amorphous hafnium zirconium tellurium silicon oxide (Zr/(Hf+Zr+Te+Si) = 0.21, Te/(Hf+Zr+Te+Si) = 0.11, Si/(Hf+Zr+Te+Si) = 0.1) by ML-r2SCAN+rVV10 (remark: a learned potential made the glass) -> volumetric mass density 7.40 g/cm3
amorphous As11La4Se85 by ML-r2SCAN+rVV10 (remark: a learned potential made the glass) -> volumetric mass density 4.39 g/cm3
a-TaBiOx (Ta:Bi = 69:31) by ML-r2SCAN+rVV10 (remark: a learned potential made the glass) -> volumetric mass density 8.07 g/cm3
amorphous silicon germanium zirconium oxide (Ge/(Si+Ge+Zr) = 0.21, Zr/(Si+Ge+Zr) = 0.18) by ML-r2SCAN+rVV10 (remark: a learned potential made the glass) -> volumetric mass density 2.98 g/cm3
amorphous Si95Ca5 oxynitride with 35% N by ML-r2SCAN+rVV10 (remark: a learned potential made the glass) -> volumetric mass density 2.60 g/cm3
amorphous Nb54Hf27Co19 oxynitride with 65% N by ML-r2SCAN+rVV10 (remark: a learned potential made the glass) -> volumetric mass density 6.77 g/cm3
amorphous titanium scandium oxide (Sc/(Ti+Sc) = 0.16) by ML-r2SCAN+rVV10 (remark: a learned potential made the glass) -> volumetric mass density 3.94 g/cm3
amorphous Zr59Si41 oxynitride with 38% N by ML-r2SCAN+rVV10 (remark: a learned potential made the glass) -> volumetric mass density 4.51 g/cm3
amorphous Mo71Ni13Si7Co9 by ML-r²SCAN (remark: a learned potential made the glass) -> volumetric mass density 9.51 g/cm3
amorphous hafnium yttrium oxide (Y/(Hf+Y) = 0.17) by ML-r2SCAN+rVV10 (remark: a learned potential made the glass) -> volumetric mass density 8.83 g/cm3
a-Ge–Te–Se–S (8 at.% Ge, 69 at.% Te, 18 at.% Se and 5 at.% S) by ML-r2SCAN+rVV10 (remark: a learned potential made the glass) -> volumetric mass density 5.28 g/cm3
amorphous indium tin aluminum oxide (Sn/(In+Sn+Al) = 0.13, Al/(In+Sn+Al) = 0.04) by ML-r2SCAN+rVV10 (remark: a learned potential made the glass) -> volumetric mass density 6.75 g/cm3
amorphous Fe51Ni36B13 by ML-r²SCAN (remark: a learned potential made the glass) -> volumetric mass density 7.90 g/cm3
Co–W–Si–B amorphous alloy (73 at.% Co, 12 at.% W, 4 at.% Si and 11 at.% B) by ML-r²SCAN (remark: a learned potential made the glass) -> volumetric mass density 10.32 g/cm3
amorphous Si28Al28B27Zr17 oxide by ML-r2SCAN+rVV10 (remark: a learned potential made the glass) -> volumetric mass density 2.94 g/cm3
a-BaZrSiOx (Ba:Zr:Si = 51:33:16) by ML-r2SCAN+rVV10 (remark: a learned potential made the glass) -> volumetric mass density 4.98 g/cm3
a-Hf-Ti-Si-O-N (cation ratio Hf:Ti:Si = 74:16:10, N/(N+O) = 0.2) by ML-r2SCAN+rVV10 (remark: a learned potential made the glass) -> volumetric mass density 8.24 g/cm3
amorphous Ge55Ag25Nb20 oxide by ML-r2SCAN+rVV10 (remark: a learned potential made the glass) -> volumetric mass density 4.93 g/cm3
amorphous Si91Zr9 oxynitride with 14% N by ML-r2SCAN+rVV10 (remark: a learned potential made the glass) -> volumetric mass density 2.59 g/cm3
a-Ge–Si–S (26 at.% Ge, 49 at.% Si and 25 at.% S) by ML-r2SCAN+rVV10 (remark: a learned potential made the glass) -> volumetric mass density 3.24 g/cm3
Ni–Co–Hf–Zn amorphous alloy (58 at.% Ni, 26 at.% Co, 11 at.% Hf and 5 at.% Zn) by ML-r²SCAN (remark: a learned potential made the glass) -> volumetric mass density 10.11 g/cm3
amorphous Ge34Ag66 by ML-r2SCAN+rVV10 (remark: a learned potential made the glass) -> volumetric mass density 8.36 g/cm3
a-Zr–Te–Se (20 at.% Zr, 45 at.% Te and 35 at.% Se) by ML-r2SCAN+rVV10 (remark: a learned potential made the glass) -> volumetric mass density 5.22 g/cm3
a-Ge–Te–Se (8 at.% Ge, 40 at.% Te and 52 at.% Se) by ML-r2SCAN+rVV10 (remark: a learned potential made the glass) -> volumetric mass density 4.94 g/cm3
Cr–Fe–B amorphous alloy (46 at.% Cr, 34 at.% Fe and 20 at.% B) by ML-r²SCAN (remark: a learned potential made the glass) -> volumetric mass density 6.91 g/cm3
a-C–N (66 at.% C and 34 at.% N) by ML-r²SCAN (remark: a learned potential made the glass) -> volumetric mass density 3.61 g/cm3
amorphous aluminum strontium silicon oxide (Sr/(Al+Sr+Si) = 0.07, Si/(Al+Sr+Si) = 0.05) by ML-r2SCAN+rVV10 (remark: a learned potential made the glass) -> volumetric mass density 3.22 g/cm3
amorphous tellurium silicon oxide (Si/(Te+Si) = 0.32) by ML-r2SCAN+rVV10 (remark: a learned potential made the glass) -> volumetric mass density 4.70 g/cm3
a-HfInZnOx (Hf:In:Zn = 53:44:3) by ML-r2SCAN+rVV10 (remark: a learned potential made the glass) -> volumetric mass density 8.27 g/cm3
a-Sn–Mg–Te–S (9 at.% Sn, 6 at.% Mg, 61 at.% Te and 24 at.% S) by ML-r2SCAN+rVV10 (remark: a learned potential made the glass) -> volumetric mass density 5.08 g/cm3
amorphous Hf59Nb22Zr19 oxide by ML-r2SCAN+rVV10 (remark: a learned potential made the glass) -> volumetric mass density 7.58 g/cm3
amorphous As30Si57Se13 by ML-r2SCAN+rVV10 (remark: a learned potential made the glass) -> volumetric mass density 3.54 g/cm3